Estimates, from a fitted model

For each compound: ML-estimated ΔH_f [eV/atom]; ML-estimated Debye temperature θ_D [K]; ML-estimated atomic volume Ω [Å³]; ML-estimated bulk modulus [gigapascals]; ML-estimated highest phonon frequency [cm⁻¹]
Al2 Ge1 Pd1 | -0.48 348 16.13 115 333
MnCl3 (manganese(III) chloride) | -1.3 209 23.1 15.3 371
Cu3 P1 S3 | -0.31 233 17.50 47.2 480
Sb5 Te3 | -0.09 179 31.2 39.3 166
Ca5Ga9 | -0.41 335 22.3 52 227
Al3 C3 Dy1 Gd12 Ge9 | -0.8 295 21.6 83 436
Ag3 Cs1 | -0.01 134 29.3 28.4 163
B4 Ca2 Sr2 Te10 | -0.72 174 29.0 27.0 747